ML-HSE06 hybrid DFT gives the (11-1) surface of InGa3Te4 (space group Pm) (from the bulk band edges) an ionisation energy of 5.15 eV.
ML-HSE06 hybrid DFT gives the (111̄) surface plane of C₆H₈CuO₄ (space group C2/c) (from the bulk band edges) an ionisation energy of 7.01 eV.
ML-HSE06 hybrid DFT gives the (001) surface plane of ordered Al₀.₅Ga₀.₅As₀.₇₅P₀.₂₅ (space group P4̄m2) (from the bulk band edges) an ionisation energy of 5.36 eV.
ML-r2SCAN+U predicts that the (001) surface plane of ZrSr₂TeO₆ (space group C2/m) (from the bulk band edges) has an ionisation energy of 3.74 eV.
ML-HSE06 hybrid DFT gives the (001) surface plane of IrSrO₄ (space group I4₁/a) (from the bulk band edges) an ionisation energy of 6.80 eV.
ML-r2SCAN+rVV10 predicts that the (100) surface of Sn2Sb2Se5 (space group Pnma) (from the bulk band edges) has an ionisation energy of 4.87 eV.
ML-r2SCAN meta-GGA predicts that the (0001) surface plane of Nb₂Tl₄O₇ (space group P3̄m1) (from the bulk band edges) has an ionisation energy of 5.25 eV.
ML-r2SCAN meta-GGA gives the (112̄0) surface plane of SnCaSi₃O₉ (space group P6̄c2) (from the bulk band edges) an ionisation energy of 8.42 eV.
ML-HSE06 hybrid DFT gives the (001) surface plane of C₈H₄BrN₂OTl (space group P2₁/c) (from the bulk band edges) an ionisation energy of 5.96 eV.
ML-r2SCAN meta-GGA predicts that the (312̄) surface plane of SnHfSrS₅ (space group C2/m) (from the bulk band edges) has an ionisation energy of 6.13 eV.
ML-HSE06 hybrid DFT gives the (111) surface of Ca9Zn2Cd3Cu2Sb10 (space group Pmmn) (from the bulk band edges) an ionisation energy of 3.62 eV.
ML-HSE06 hybrid DFT predicts that the (001) surface plane of Co₃TlS₅ (space group P2₁/m) (from the bulk band edges) has an ionisation energy of 4.63 eV.
ML-HSE06 hybrid DFT gives the (110) surface plane of ordered In₀.₅Al₀.₅N (space group I4̄2d) (from the bulk band edges) an ionisation energy of 6.25 eV.
ML-HSE06 hybrid DFT gives the (110) surface of Ba4Ge3PdF16 (space group P2/m) (from the bulk band edges) an ionisation energy of 6.10 eV.
ML-HSE06 hybrid DFT gives the (10-1) surface of La2Zr4O11 (space group C2/c) (from the bulk band edges) an ionisation energy of 7.22 eV.
ML-HSE06 hybrid DFT predicts that the (211) surface of H30C26N4ClO12F (space group I-4) (from the bulk band edges) has an ionisation energy of 7.04 eV.
ML-r2SCAN+U predicts that the (010) surface of MnPd2O6 (space group C2/m) (from the bulk band edges) has an ionisation energy of 7.48 eV.
ML-r2SCAN meta-GGA gives the (100) surface of Cd2PbS4 (space group Pnma) (from the bulk band edges) an ionisation energy of 6.50 eV.
ML-r2SCAN+rVV10 gives the (221) surface of K2MgNp2S6 (space group C2/m) (from the bulk band edges) an ionisation energy of 4.83 eV.
ML-HSE06 hybrid DFT gives the (111) surface plane of ZnBe₇H₁₆O₁₆ (space group P4/mmm) (from the bulk band edges) an ionisation energy of 7.29 eV.
ML-HSE06 hybrid DFT predicts that the (213) surface of Tl3BeF5 (space group I4/mcm) (from the bulk band edges) has an ionisation energy of 6.48 eV.
ML-HSE06 hybrid DFT predicts that the (101) surface plane of SnZrF₆ (space group P2/c) (from the bulk band edges) has an ionisation energy of 8.04 eV.
ML-HSE06 hybrid DFT predicts that the (111) surface of C12H8Ag2GeN8 (space group C2/c) (from the bulk band edges) has an ionisation energy of 6.37 eV.
ML-HSE06 hybrid DFT predicts that the (011̄2) surface plane of Sr₃SiN₃ (space group R3̄) (from the bulk band edges) has an ionisation energy of 2.55 eV.